Surrogate-model predictions

With estimated r2SCAN+rVV10, we obtain for LiGa(100) covered by InBi(001) an ideal work of separation of 0.9 J/m^2.